| compound | symmetry | functional | remark | result |
|---|---|---|---|---|
| amorphous Lu0.39Sb0.26Ga0.2P0.15 | - | ML-r2SCAN+rVV10 | a learned potential made the glass | formation energy relative to the pure elements -0.76 eV per atom |
| MgPtIn4 | I4/mcm | ML-r²SCAN | - | ħω_p 4.95 eV |
| tetragonal Zr3Te(110)/rhombohedral NaBiO3(0001) stack | - | ML-r2SCAN+rVV10 | this method failed a lab check | work of separation per unit area 6.32 J/m^2 |
| BaGe4O5 | No. 85 | ML-HSEsol | - | predicted VBM–CBM gap 2.55 eV |